Estimates, from a fitted model

For each compound: ML-estimated Debye temperature [K]; ML-estimated enthalpy of formation ΔH_f [eV/atom]
Nb3Br4F4 is 210, -2.07
Ba2Cu2Ni(WGe)2 is 221, -0.23
CuIr2Te3.81S0.19 is 159, -0.27
Ia-3d Ca3Yb2Ge3O12 is 488, -3.02
PrVS is 301, -1.37
KOs4Sb12 is 252, -0.15
HfIr2 is 290, -0.72
HfPt12 is 243, -0.29